# Machine-learning estimates (not simulated directly)

Task: estimate the ML-r2SCAN meta-GGA result for ScWCr [Imma, No. 74].
Answer: E_f 0.1 eV per atom

Q: What does ML-HSE06 hybrid DFT give for GaAlS2Se [Cc]?
A: The E_f is -0.9 eV per atom.

Q: What does ML-r2SCAN+rVV10 give for Ti3Ir [P4/mmm, No. 123]?
A: The E_f is -0.5 eV per atom.

Q: What does ML-r2SCAN+rVV10 give for C22Tl24O4Se2 [P-1, No. 2]?
A: The E_f is -0.1 eV per atom.